Estimated by a model fitted to DFT

Formula & Space group & System & Theory & Result \\
\hline
4H-carborundum & - & O–Sb complex (O(i)–Sb(Si)) & estimated HSE06 & pair binding energy (Sb(Si)^{•} + O(i)^{×} → (Sb(Si)-O(i))^{•}, positive = bound) -0.06 eV \\
ordered Hf0.5Zr0.5O2 & Pc & Be–Al complex (Be(Zr)–Al(Hf)), chemically ordered alloy & estimated HSE06 & pair binding energy (Al(Hf)′ + Be(Zr)^{×} → (Al(Hf)-Be(Zr))′, positive = bound) 1.02 eV \\
monoclinic zirconium(IV) oxide & P21/c & Fe–Al complex (Fe(Zr)–Al(Zr)) & ML-predicted HSE06 & pair binding energy (Al(Zr)′ + Fe(Zr)^{•} → (Al(Zr)-Fe(Zr))^{×}, positive = bound) 0.57 eV \\
zinc blende Si0.5Ge0.5 & F-43m & Cu–Ga complex (Cu(i)–Ga(Si)), chemically ordered alloy & surrogate HSE06 & pair binding energy (neutral defects, positive = bound) 1.55 eV \\
ferroelectric orthorhombic hafnium(IV) oxide & - & Mn–Ag complex (Mn(i)–Ag(Hf)) & ML-HSE06 & pair binding energy (Ag(Hf)′′′ + Mn(i)^{•} → (Ag(Hf)-Mn(i))′′, positive = bound) 1.39 eV \\
alpha-aluminum(III) oxide & R-3c & Sn–Ge complex (Sn(Al)–Ge(Al)) & surrogate HSE06 & pair binding energy (Ge(Al)′ + Sn(Al)^{•} → (Ge(Al)-Sn(Al))^{×}, positive = bound) 0.77 eV \\
α-quartz silicon(IV) oxide & - & Se–Al complex (Se(O)–Al(Si)) & ML-predicted HSE06 & pair binding energy (Al(Si)^{×} + Se(O)^{••} → (Al(Si)-Se(O))^{••}, positive = bound) 3.24 eV \\
wurtzite gallium mononitride & - & Mn–Al complex (Mn(i)–Al(Ga)) & ML-HSE06 & pair binding energy (Al(Ga)^{×} + Mn(i)^{•} → (Al(Ga)-Mn(i))^{•}, positive = bound) 0.08 eV \\
diamond cubic elemental silicon & - & N–Au complex (N(i)–Au(Si)) & ML-estimated HSE06 & pair binding energy (Au(Si)^{×} + N(i)^{×} → (Au(Si)-N(i))^{×}, positive = bound) 1.46 eV \\
B4 zinc monoxide & - & Mn–In complex (Mn(i)–In(Zn)) & ML-predicted HSE06 & pair binding energy (In(Zn)^{•} + Mn(i)^{×} → (In(Zn)-Mn(i))^{•}, positive = bound) 0.07 eV \\
α-quartz germanium(IV) oxide & - & Zn–Ca complex (Zn(Ge)–Ca(Ge)) & estimated HSE06 & pair binding energy (Ca(Ge)′ + Zn(Ge)′′ → (Ca(Ge)-Zn(Ge))′′′, positive = bound) -0.47 eV \\
monoclinic gallium sesquioxide & - & Ni–As complex (Ni(i)–As(O)) & estimated HSE06 & pair binding energy (As(O)^{×} + Ni(i)^{••} → (As(O)-Ni(i))^{••}, positive = bound) 0.53 eV \\